| crystal | space group | case | functional | E<sub>vac</sub> − E<sub>CBM</sub> [eV] |
|---|---|---|---|---|
| BaSe(100) surface | Fm-3m, #225 | from the bulk band edges | ML-DFT-HSE06 | 2.1 |
| Y<sub>4</sub>Zr<sub>3</sub>O<sub>12</sub>(010) surface | P-1, #2 | from the bulk band edges | ML-DFT-r2SCAN | 2.0 |
| Zr<sub>3</sub>O<sub>3</sub>N<sub>2</sub>(010) surface | Cmcm, #63 | from the bulk band edges | ML-DFT-r2SCAN | 2.9 |
| Li2GaAlSe4 | I-4 | (102) surface, from the bulk band edges | ML-DFT-HSE06 | 3.2 |
| ZrTa2O7 | Pa-3 | (100) surface, from the bulk band edges | ML-DFT-r2SCAN | 4.7 |
| Tl<sub>3</sub>Nb<sub>2</sub>Br<sub>9</sub>(100) surface | Imm2, #44 | from the bulk band edges | ML-r2SCAN+rVV10 | 4.5 |
| β-Mg<sub>2</sub>Si(331) surface | - | from the bulk band edges | ML-DFT-HSE06 | 3.4 |
| ZnBiO<sub>2</sub>F(001) surface | P2<sub>1</sub>/m, #11 | from the bulk band edges | ML-DFT-HSE06 | 2.3 |
| AgSCN(11-20) surface | R3m, #160 | from the bulk band edges | ML-DFT-r2SCAN | 2.7 |
| BeNi<sub>4</sub>O<sub>5</sub>(010) surface | Immm, #71 | from the bulk band edges | ML-r2SCAN+U | 1.7 |
| Fr<sub>2</sub>Cs<sub>6</sub>H<sub>2</sub>Pt<sub>3</sub>Br<sub>22</sub>(11-1) surface | C2/c, #15 | from the bulk band edges | ML-DFT-HSE06 | 4.3 |
| Sn<sub>2</sub>TeS<sub>3</sub>(201) surface | C2/m, #12 | from the bulk band edges | ML-DFT-HSE06 | 5.3 |